Task: estimate the ML model of the study of adsorption in HSE06 (starting from r2SCAN's structures) result for the (10$\bar{1}$0) surface plane of LiTi$_{3}$O$_{2}$ (P6$_{3}$/mmc, no. 194).
Answer: E$_{ads}$ of OH (HSE06) -2.17 eV

Q: What does ML-r2SCAN+rVV10 give for Pm-3m SmRh(111) on F-43m LuNiSb(110) (remark: this method failed a lab check)?
A: The work of separation is 2.74 J/m^2.

Task: estimate the ML-r2SCAN result for LiCuS$_{2}$ (Pnnm, no. 58).
Answer: conduction-band effective mass 0.65 m_0

Task: estimate the ML-r2SCAN result for the (2-1-11) surface of Ba7SrCu21Ag3 (P-31m).
Answer: work function φ 2.69 eV

Task: estimate the ML-r2SCAN result for Rb3PO4 (Pnma).
Answer: static dielectric constant κ 7.2

Task: estimate the ML-HSE06 result for the $\mathrm{Si_{i}}$ defect in La$_{2}$ThSi$_{6}$CN$_{10}$ (Cmm2, no. 35) (remark: further charges may be stable).
Answer: ε(0/1-) − E$_{v}$ 2.96 eV

Task: estimate the ML-r2SCAN result for the (1 0 1) surface plane of MnHfO$_{3}$ (P4$_{2}$mc, no. 105).
Answer: γ$_{surf}$ 1.23 J/m^2

Q: What does ML-r2SCAN give for AlFeBr$_{6}$O$_{18}$ (C2, no. 5)?
A: The conduction-band effective mass is 37 m_0.